Task: estimate the ML-r2SCAN meta-GGA result for MgGeInP$_{3}$ in Cm (300 K).
Answer: isotope-pure lattice thermal conductivity (LTC) 20.2 W m-1 K-1

Task: estimate the ML-r2SCAN meta-GGA result for Ca$_{2}$Ag$_{2}$TeO$_{6}$ in C2/c (300 K).
Answer: isotope-pure lattice thermal conductivity (LTC) 4.4 W m-1 K-1

Task: estimate the ML-r2SCAN meta-GGA result for strontium orthotitanate in P2$_{1}$/c (300 K).
Answer: isotope-pure lattice thermal conductivity (LTC) 2.15 W m-1 K-1

Task: estimate the ML-r2SCAN meta-GGA result for ZnBON in Pca2$_{1}$ (300 K).
Answer: isotope-pure lattice thermal conductivity (LTC) 21.8 W m-1 K-1

Task: estimate the ML-r2SCAN+rVV10 result for SnAlInZnP$_{4}$ in I-4 (temperature: 300).
Answer: average lattice thermal conductivity κ$_{L}$ at 300 K without isotope scattering (Boltzmann transport equation, r2SCAN) 31.1 W m-1 K-1

Task: estimate the ML-r2SCAN+U result for MgKF$_{6}$ in R-3 (300 K).
Answer: isotope-pure lattice thermal conductivity (LTC) 1.75 W m-1 K-1

Q: What does ML-r2SCAN+rVV10 give for CaPTe3 in C2/m (at 300 K)?
A: The isotope-pure lattice thermal conductivity (LTC) is 1.36 W m-1 K-1.

Q: What does ML-r2SCAN meta-GGA give for Bi2(SO4)3 in C2/c (at 300 K)?
A: The isotope-pure lattice thermal conductivity (LTC) is 0.80 W m-1 K-1.

Q: What does ML-r2SCAN+rVV10 give for CaPd3O7 in R-3 (at 300 K)?
A: The isotope-pure lattice thermal conductivity (LTC) is 28.6 W m-1 K-1.

Q: What does ML-r2SCAN+rVV10 give for Cs2Rb4Th3O9 in P63/mmc?
A: The average lattice thermal conductivity κ$_{L}$ at 300 K without isotope scattering (Boltzmann transport equation, r2SCAN) is 2.36 W m-1 K-1.

Task: estimate the ML-r2SCAN meta-GGA result for Mg$_{2}$N$_{2}$F in C2/c (300 K).
Answer: isotope-pure lattice thermal conductivity (LTC) 9.6 W m-1 K-1

Q: What does ML-r2SCAN meta-GGA give for TaGaPtS$_{6}$ in P4$_{2}$nm (300 K)?
A: The isotope-pure lattice thermal conductivity (LTC) is 9.0 W m-1 K-1.

Q: What does ML-r2SCAN meta-GGA give for Mg$_{3}$Sr$_{3}$Ba$_{2}$Se$_{8}$ in R3?
A: The average lattice thermal conductivity κ$_{L}$ at 300 K without isotope scattering (Boltzmann transport equation, r2SCAN) is 1.13 W m-1 K-1.

Task: estimate the ML-r2SCAN+rVV10 result for CuPS$_{2}$ in I-42d (temperature: 300).
Answer: average lattice thermal conductivity κ$_{L}$ at 300 K without isotope scattering (Boltzmann transport equation, r2SCAN) 5.1 W m-1 K-1

Q: What does ML-r2SCAN meta-GGA give for Cs$_{4}$ZnSeS$_{2}$ in P$\bar{1}$, triclinic (temperature: 300)?
A: The average lattice thermal conductivity κ$_{L}$ at 300 K without isotope scattering (Boltzmann transport equation, r2SCAN) is 0.35 W m-1 K-1.

Q: What does ML-r2SCAN meta-GGA give for Y$_{3}$Se$_{4}$O$_{12}$F in C2/c (300 K)?
A: The isotope-pure lattice thermal conductivity (LTC) is 1.52 W m-1 K-1.

Task: estimate the ML-r2SCAN meta-GGA result for AgBS$_{3}$ in P2$_{1}$/c.
Answer: average lattice thermal conductivity κ$_{L}$ at 300 K without isotope scattering (Boltzmann transport equation, r2SCAN) 0.76 W m-1 K-1

Task: estimate the ML-r2SCAN meta-GGA result for Mg$_{3}$SiGe$_{2}$As$_{3}$P$_{3}$ in Pmm2 (temperature: 300).
Answer: average lattice thermal conductivity κ$_{L}$ at 300 K without isotope scattering (Boltzmann transport equation, r2SCAN) 17.5 W m-1 K-1

Q: What does ML-r2SCAN meta-GGA give for LaInS3 in P21/m (at 300 K)?
A: The isotope-pure lattice thermal conductivity (LTC) is 1.78 W m-1 K-1.

Q: What does ML-r2SCAN meta-GGA give for Li2Ca2VPO8 in P-1 (at 300 K)?
A: The isotope-pure lattice thermal conductivity (LTC) is 2.95 W m-1 K-1.

Task: estimate the ML-r2SCAN meta-GGA result for Mg2AgAlPo4 in I-42m (at 300 K).
Answer: isotope-pure lattice thermal conductivity (LTC) 1.64 W m-1 K-1

Q: What does ML-r2SCAN+rVV10 give for ScRbTe$_{4}$ in P4/nbm (300 K)?
A: The isotope-pure lattice thermal conductivity (LTC) is 1.22 W m-1 K-1.

Q: What does ML-r2SCAN meta-GGA give for Mg$_{4}$P$_{6}$N$_{12}$O in P2$_{1}$/m (300 K)?
A: The isotope-pure lattice thermal conductivity (LTC) is 24.7 W m-1 K-1.

Task: estimate the ML-r2SCAN+U result for NiCoCrO$_{5}$ in Pnma (300 K).
Answer: isotope-pure lattice thermal conductivity (LTC) 5.7 W m-1 K-1

Task: estimate the ML-r2SCAN+rVV10 result for BaGeAs$_{2}$ in I-42d (temperature: 300).
Answer: average lattice thermal conductivity κ$_{L}$ at 300 K without isotope scattering (Boltzmann transport equation, r2SCAN) 0.84 W m-1 K-1

Q: What does ML-r2SCAN meta-GGA give for PtLiIO$_{6}$ in P-31c (300 K)?
A: The isotope-pure lattice thermal conductivity (LTC) is 10.6 W m-1 K-1.

Q: What does ML-r2SCAN+rVV10 give for LaO(PO3) in Pcca (at 300 K)?
A: The isotope-pure lattice thermal conductivity (LTC) is 3.00 W m-1 K-1.

Task: estimate the ML-r2SCAN+rVV10 result for GaMg$_{2}$TePI$_{8}$ in Pna2$_{1}$ (temperature: 300).
Answer: average lattice thermal conductivity κ$_{L}$ at 300 K without isotope scattering (Boltzmann transport equation, r2SCAN) 0.305 W m-1 K-1

Task: estimate the ML-r2SCAN meta-GGA result for CoMgSrS$_{3}$ in Pnma.
Answer: average lattice thermal conductivity κ$_{L}$ at 300 K without isotope scattering (Boltzmann transport equation, r2SCAN) 2.38 W m-1 K-1

Task: estimate the ML-r2SCAN+rVV10 result for Cd$_{2}$BaSb$_{2}$ in P-3m1 (temperature: 300).
Answer: average lattice thermal conductivity κ$_{L}$ at 300 K without isotope scattering (Boltzmann transport equation, r2SCAN) 2.78 W m-1 K-1

Q: What does ML-r2SCAN+rVV10 give for PaK$_{5}$Se$_{5}$ in C2/m (300 K)?
A: The isotope-pure lattice thermal conductivity (LTC) is 1.34 W m-1 K-1.

Q: What does ML-r2SCAN meta-GGA give for SnMgTeO$_{6}$ in P321 (300 K)?
A: The isotope-pure lattice thermal conductivity (LTC) is 9.3 W m-1 K-1.